crystal  symmetry  system  method  dissolution energy from the elemental solute [eV]
W  Im3̄m  isolated Co solute atom  ML-r2SCAN  1.19